Cu3VSe2S2 in Cmm2, no. 35 / ML-HSEsol / estimated E_gap 1.76 eV
Na2Au2P2S6 in C2 / ML-evGW0 / estimated E_gap 3.31 eV
Ba2Cu3VS6 in C2/c / ML-HSE / estimated E_gap 1.55 eV
BePO2N in Cc, no. 9 / ML-HSE / estimated E_gap 7.67 eV
erythrite (Co3(AsO4)2·8H2O) / ML-HSE / estimated E_gap 4.26 eV
PdF4 in P2/c, no. 13 / ML-HSE / estimated E_gap 2.87 eV
Li3Be2PdO6 in C2/m, no. 12 / ML-HSE / estimated E_gap 0.00 eV
BaLa4Te5 in C2/m / ML-HSE / estimated E_gap 0.00 eV
TiZn2Cu2HgMoO9 in Pbcn, no. 60 / ML-HSE / estimated E_gap 2.37 eV
Sc2Pt2SbNi in P1, no. 1 / ML-HSE / estimated E_gap 0.00 eV
Cs4Co3O10 in P21/c / ML-HSE / estimated E_gap 2.11 eV
Th4Ta2Al6Au2C7 in Pmm2, no. 25 / ML-HSE / estimated E_gap 0.00 eV
K2MgCdIn2As7 in C2/m / ML-G0W0 with spin-orbit coupling / estimated E_gap 1.17 eV
Ca2In2O5 in Pbcm, no. 57 / ML-HSE / estimated E_gap 3.04 eV
Cu2CdSiSe3Po in Pmn21 / ML-HSE / estimated E_gap 1.10 eV
Li2CaMgCl6 in R3, no. 146 / ML-HSE / estimated E_gap 7.15 eV
LaInO3 in P21/m, no. 11 / ML-HSE / estimated E_gap 3.69 eV
AuZrTe3 in P21/m, no. 11 / ML-HSE / estimated E_gap 0.00 eV
Sr3BiAlO6 in P21/c / ML-HSE / estimated E_gap 3.23 eV
K5YO4 in Pmmn, no. 59 / ML-HSE / estimated E_gap 3.39 eV
Tl6Mo2SeS18 in P321 / ML-HSE / estimated E_gap 1.75 eV
Ag7AuSi2O8 in P1, no. 1 / ML-HSE / estimated E_gap 1.64 eV
ordered MgSn0.5Ge0.5As2 in I-4, no. 82 / ML-GW (G0W0 from r2SCAN) / estimated E_gap 1.69 eV
La6Sn2Se3S in R-3 / ML-HSE / estimated E_gap 0.00 eV